Rough figures, taken from calculations and perturbed at random.

Using approximate HSE06 hybrid DFT, we find that the metastable (-/2-) level's depth below the conduction band minimum for a lithium–boron defect pair (Li_Be–B_Be) in wurtzite beryllia (P63mc, #186) is 1.96 eV.
Note on a magnesium–gallium defect pair (Mg_Hf–Ga_Hf) in ordered Hf0.5Zr0.5O2 (Pc, #7, compositionally ordered alloy) (remark: the host may rearrange around Ga_Hf–Mg_Hf(-1)): metastable (-/2-) level's depth below the conduction band minimum with approximate HSE06 hybrid DFT is about 3.88 eV.
Note on Ga migration by the vacancy mechanism in Ti (P63/mmc, hcp, on Ti's site, paired with a vacancy of Ti): E_f^vac with approximate r2SCAN meta-GGA is about 1.92 eV.
The dopant energy on the Si lattice site in the second Si0.75Ge0.25 atomic layer from the interface, relative to the primary interface site for the Si/Si0.75Ge0.25(001) heterostructure with Tl replacing an interfacial Ge or Si atom (impurity sheet density 1.66×10¹⁴ cm⁻²) (remark: the alloy is an ordered stand-in), according to approximate HSE06 hybrid DFT, is 0.00 eV.
This section concerns a film of Nb6C5 on 4H-SiC(0001) (remark: this method failed its lab check), whose Schottky barrier to the valence band in approximate r²SCAN with HSE06 band edges is about 3.3 eV.
For ZrO2 covered by crystalline V, with 4.5 interfacial O atoms per nm² (remark: a learned potential made the glass), we find the approximate r2SCAN meta-GGA unrelaxed work of adhesion to be about 3.8 J m-2.
Approximate r²SCAN with HSE06 band edges predicts the Schottky barrier to the conduction band for a film of NiAl on CdZnTe2(001) (remark: this method failed a lab check: a barrier's change between two contacts on one III–V crystal; this method failed a lab check: a barrier's change between two nitrides or other such compounds on Si or Ge) to be 0.86 eV.
We report the approximate r2SCAN meta-GGA unrelaxed work of adhesion for ZrO2 covered by crystalline W3TaC4 (remark: a learned potential made the glass) as 2.39 J m-2.
Based on approximate HSE06 hybrid DFT, the E_b (Fermi energy at mid-gap, positive if bound) for a tin–hafnium defect pair (Sn_Si–Hf_Si) in α-quartz silicon dioxide (P3221, #154) is estimated at about 0.0 eV.
The approximate r2SCAN meta-GGA number for the migration energy (E_m) for three-dimensional transport of phosphorus hopping between interstitial positions in boron nitride (F-43m, #216, zinc-blende, q = +1) (remark: At the highest saddle the closed shell isn't the lowest electronic state) is about 4.6 eV.
Approximate r2SCAN meta-GGA migration energy (E_m) for three-dimensional transport for titanium hopping between interstitial positions in scandia (Ia-3, #206, bixbyite, q = +2, unpaired electrons: 2): 1.5 eV.
If you need the E_b (neutral defects, positive if bound) for B on Si's site next to N on O's site in α-quartz SiO2 (P3221), approximate HSE06 hybrid DFT gives 2.15 eV.
Applied to the Si/amorphous Ti0.50Si0.50 interface (sample 1) with Se in place of Si at site 1 of layer 1 (neighboring atoms: 2 Ti and 4 Si), approximate r²SCAN (Ansatz, unrelaxed) gives the bulk-to-site segregation energy as about -1.0 eV.
With the approximate r2SCAN meta-GGA functional, the metastable (+/0) level relative to the valence band maximum for a vacancy–strontium defect pair (V_O–Sr_Hf) in ordered Hf0.5Zr0.5O2 (Pc, #7, compositionally ordered alloy) works out to about 0.9 eV.
Entry for an oxygen–carbon defect pair (O_i–C_Al) in alpha-aluminum oxide (R-3c, #167) (remark: the host may rearrange around C_Al–O_i(+3)): approximate HSE06 hybrid DFT (3+/2+) level's depth below the conduction band minimum = 7.90 eV.
Approximate r2SCAN meta-GGA predicts the energy of segregation per defect for a Σ7 twist (111) grain boundary in Rh with H in hole 1 and S in hole 3 and H for its roomy atom and P for its tight atom to be -0.87 eV.
